# Surrogate-model predictions for possibly hypothetical materials

Calculations on tetragonal Fr2RbZrOF5 (I4mm, tetragonal) with ML-r2SCAN shifted to the HSE06 gap yield a n at 589 nm of 1.6.
Calculations on rhombohedral LiCa3TaO6 (R-3c, rhombohedral) with ML-r2SCAN shifted to the HSE06 gap yield a n at 589 nm of 1.9.
Calculations on tetragonal Gd2Si2O7 (P41212, tetragonal) with ML-r2SCAN shifted to the HSE06 gap yield a n at 589 nm of 1.8.
With ML-r2SCAN shifted to the HSE06 gap, we obtain for tetragonal CaZnO2 (I-42d, tetragonal) a n at 589 nm of 1.9.
Calculations on Cs8Pb4I20BrCl3 (I4mm) with ML-r2SCAN+rVV10 shifted to the HSE06 gap yield a n at 589 nm of 2.1.
With ML-r2SCAN+rVV10 shifted to the HSE06 gap, we obtain for rhombohedral CsYTe2 (R-3m, rhombohedral) a n at 589 nm of 2.7.
With ML-r2SCAN+rVV10 shifted to the HSE06 gap, we obtain for trigonal Na2HfMoO6 (P-31c, trigonal) a n at 589 nm of 2.1.
Calculations on FrCaIrCl6 (P1) with ML-r2SCAN+rVV10 shifted to the HSE06 gap yield a n at 589 nm of 1.8.
With ML-r2SCAN shifted to the HSE06 gap, we obtain for Ag3ScTe3 (R-3) a n at 589 nm of 4.3.
With ML-r2SCAN shifted to the HSE06 gap, we obtain for triclinic ScAlCr14O24 (P-1, triclinic) a n at 589 nm of 2.3.
With ML-r2SCAN shifted to the HSE06 gap + SOC, we obtain for Sr3Mg2O5 (Immm) a n at 589 nm of 1.9.
With ML-r2SCAN+U+rVV10 shifted to the HSE06 gap, we obtain for triclinic CoSe2F5 (P-1, triclinic) a n at 589 nm of 2.0.
Calculations on monoclinic Y5Ru2O12 (C2/m, monoclinic) with ML-r2SCAN+U yield a n at 589 nm of 2.5.
With ML-r2SCAN shifted to the HSE06 gap, we obtain for LaSbTe2S (P21/m) a n at 589 nm of 4.4.
With ML-r2SCAN shifted to the HSE06 gap, we obtain for triclinic Ba2V2O7 (P1, triclinic) a n at 589 nm of 2.0.
Calculations on orthorhombic Sr5Sn2Te2 (Cmce, orthorhombic) with ML-r2SCAN+rVV10 shifted to the HSE06 gap yield a n at 589 nm of 3.8.
With ML-r2SCAN+rVV10 shifted to the HSE06 gap, we obtain for H6C6SI2N2 (P-1) a n at 589 nm of 2.3.
Calculations on Rb2HgSnTe4 (I-42m) with ML-r2SCAN+rVV10 shifted to the HSE06 gap yield a n at 589 nm of 3.5.
With ML-r2SCAN+rVV10 shifted to the HSE06 gap, we obtain for SrHgSbBr (Cmc21) a n at 589 nm of 3.6.
Calculations on cubic Cs2LiLaF6 (Fm-3m, cubic) with ML-r2SCAN shifted to the HSE06 gap yield a n at 589 nm of 1.5.
Calculations on orthorhombic RaMgSn (Pnma, orthorhombic) with ML-r2SCAN shifted to the HSE06 gap yield a n at 589 nm of 3.9.
Calculations on Cs2CdH4 (Pnma) with ML-r2SCAN shifted to the HSE06 gap yield a n at 589 nm of 1.8.
Calculations on triclinic ZnGa8HgP8S2 (P1, triclinic) with ML-r2SCAN shifted to the HSE06 gap yield a n at 589 nm of 3.2.
With ML-r2SCAN+rVV10 shifted to the HSE06 gap, we obtain for USbCl10 (P-1) a n at 589 nm of 2.0.
With ML-r2SCAN shifted to the HSE06 gap + SOC, we obtain for monoclinic K2Tl2PbCl6 (C2/m, monoclinic) a n at 589 nm of 1.9.
Calculations on monoclinic Nb2V4Pb9O24 (Cm, monoclinic) with ML-r2SCAN shifted to the HSE06 gap yield a n at 589 nm of 2.4.
Calculations on InBi2IrS6 (P21/c) with ML-r2SCAN shifted to the HSE06 gap yield a n at 589 nm of 4.0.
Calculations on monoclinic CuTiTeO5 (C2/m, monoclinic) with ML-r2SCAN+rVV10 shifted to the HSE06 gap yield a n at 589 nm of 2.4.
Calculations on monoclinic Mg7V7Fe4Ge7B6O48 (C2/c, monoclinic) with ML-r2SCAN+U shifted to the HSE06 gap yield a n at 589 nm of 2.1.
Calculations on Ag3VSeS3 (R3m) with ML-r2SCAN+rVV10 shifted to the HSE06 gap yield a n at 589 nm of 3.0.
Calculations on orthorhombic Cs3CuO3 (Pbca, orthorhombic) with ML-r2SCAN+U shifted to the HSE06 gap yield a n at 589 nm of 2.0.
Calculations on trigonal YAgZnF6 (P-31c, trigonal) with ML-r2SCAN shifted to the HSE06 gap yield a n at 589 nm of 1.5.